# Learned estimates of DFT results for real and hypothetical materials (not calculations)

Calculations on sodium copper selenide (Na3CuSe2) in R-3c with ML-HSE06 yield an ε(0) of 7.0.
With ML-PBEsol, we obtain for the (321) surface of intermetallic Ti6CoIn in Pm-3 a vacuum work function of 3.72 eV.
Calculations on Pnma CuSbS2(001) on P42/nmc HfO2(001) with ML-r2SCAN+rVV10 (remark: this method failed a lab check) yield an ideal work of separation of 0.54 J/m^2.
With an ML model of a dielectric-dependent hybrid+SOC, we obtain for the β-Ga2O3/β-AlIn0.25Ga0.75O3 heterojunction (substrate: β-Al0.5Ga1.5O3(001)) (remark: this method failed a lab check) a conduction band discontinuity ΔE_c (positive if higher in β-AlIn0.25Ga0.75O3) of 0.52 eV.